Estimates for ideal, clean interfaces

ML-predicted r2SCAN+rVV10 predicts that a W(100) [Im-3m]/rhombohedral Ti5Al2C3(0001) junction has a work of separation of 4.7 J m-2.